These calculated values have been blurred a little, so none is exact

## diamond cubic Si (space group #227), N-N pair (N_Si–N_Si)
approximate HSE06 results
complex binding energy (neutral defects, positive if bound): 2.43 eV

## quartz-type GeO2, Al-vacancy pair (Al_Ge–V_O)
approximate HSE06 results
acceptor ionization energy (1-/0): 3.63 eV

## cubic GaAs, Mg-vacancy pair (Mg_Ga–V_As)
approximate HSE06 results
remark: v_As can rearrange into a lower defect
complex binding energy ((Mg_Ga–V_As)^{0} formed from Mg_Ga^{1-} + V_As^{1+}, positive if bound): 0.94 eV

## baddeleyite (ZrO2), vacancy-vacancy pair (V_O–V_O)
approximate HSE06 results
complex binding energy ((V_O–V_O)^{2+} formed from V_O^{1+} + V_O^{1+}, positive if bound): -0.04 eV

## θ-Al2O3 (space group C2/m), Hf on Al's site next to Hf on Al's site
approximate HSE06 results
complex binding energy (neutral defects, positive if bound): 0.76 eV

## beta-Ga2O3, F-O pair (F_O–O_i)
approximate HSE06 results
remark: the host may rearrange around F_O–O_i(+1)
complex binding energy ((F_O–O_i)^{1+} formed from F_O^{1+} + O_i^{0}, positive if bound): 0.19 eV

## zircon-type HfSiO4, Y-vacancy pair (Y_Hf–V_O)
approximate HSE06 results
complex binding energy ((Y_Hf–V_O)^{2-} formed from Y_Hf^{1-} + V_O^{1-}, positive if bound): -0.75 eV

## HfO2 (space group Pca21), Y on Hf's site next to a vacancy of O
approximate HSE06 results
complex binding energy (neutral defects, positive if bound): 3.98 eV

## rutile SnO2 (space group P42/mnm), Ta on Sn's site next to Zn on Sn's site
approximate HSE06 results
complex binding energy ((Ta_Sn–Zn_Sn)^{1-} formed from Ta_Sn^{1+} + Zn_Sn^{2-}, positive if bound): 1.45 eV

## ordered Hf0.5Zr0.5O2 (space group #7), Sr-H pair (Sr_Hf–H_i), alloy with ordered site occupancy
approximate HSE06 results
complex binding energy ((Sr_Hf–H_i)^{1-} formed from Sr_Hf^{2-} + H_i^{1+}, positive if bound): 0.43 eV

## α-GaN, As-Li pair (As_N–Li_Ga)
approximate HSE06 results
remark: As_N–Li_Ga can rearrange into a lower defect
acceptor ionization energy (1-/0): 1.83 eV

## 4H-SiC, Be-Be pair (Be_Si–Be_Si)
approximate HSE06 results
remark: Be_Si–Be_Si(0) may not be converged; Be_Si–Be_Si can rearrange into a lower defect
trap depth E_c − E_t (1-/0): 3.04 eV

## zinc-blende ZnSe (space group #216), vacancy-vacancy pair (V_Se–V_Zn)
approximate HSE06 results
donor ionization energy (0/1+): 2.16 eV

## tetragonal TiSrO3, Al-vacancy pair (Al_Ti–V_O)
approximate HSE06 results
remark: sensitive to the host's soft mode; the perfect host can distort, which the reference lacks
complex binding energy ((Al_Ti–V_O)^{1+} formed from Al_Ti^{1-} + V_O^{2+}, positive if bound): 0.24 eV

## Ge-I, Si-Si pair (Si_Ge–Si_Ge)
approximate HSE06 results
complex binding energy (neutral defects, positive if bound): -0.49 eV

## garnet Al5Y3O12, migration of the Mo interstitial, doubly positive, unpaired electrons: 2
approximate HSE06 results
energy barrier for three-dimensional migration: 0.99 eV

## molybdenite (MoS2) (space group #194), C-F pair (C_S–F_S)
approximate HSE06 results
complex binding energy (neutral defects, positive if bound): 0.95 eV

## bixbyite In2O3, Ge-W pair (Ge_In–W_In)
approximate HSE06 results
complex binding energy ((Ge_In–W_In)^{4+} formed from Ge_In^{1+} + W_In^{3+}, positive if bound): -0.75 eV

## zinc-blende CdTe, Ag-H pair (Ag_Cd–H_i)
approximate HSE06 results
complex binding energy (E_F at the CBM, positive if bound): 0.46 eV

## zinc-blende AlAs (space group #216), Si-H pair (Si_Al–H_i)
approximate HSE06 results
complex binding energy ((Si_Al–H_i)^{2+} formed from Si_Al^{1+} + H_i^{1+}, positive if bound): -0.27 eV

## beta-Si3N4, Mg-Si pair (Mg_Si–Si_N)
approximate HSE06 results
trap level E_t − E_v (3-/2-): 4.23 eV

## zinc-blende ZnS, migration of the As interstitial, singly positive
approximate HSE06 results
energy barrier for three-dimensional migration: 0.55 eV

## SiGe (space group F-43m), Li migration by the interstitial mechanism, ordered zinc-blende, charge +1
approximate r²SCAN results
energy barrier for three-dimensional migration: 0.54 eV

## tetragonal SnO, migration of the W interstitial, triply positive, unpaired electrons: 1
approximate HSE06 results
remark: r2SCAN's barrier changed by +0.41 eV from the smaller supercell to the larger, so it may not be converged in the cell's size
energy barrier for migration within the (0 0 1) plane: 2.38 eV